Predictions of a model fitted to DFT.

| crystal | space group | case | theory | lattice thermal conductivity κ_pure of isotopically pure material [W m⁻¹ K⁻¹] |
|---|---|---|---|---|
| MgFe2Se4 | No. 2 | temperature: 300 K | ML-r2SCAN+rVV10 | 2.1 |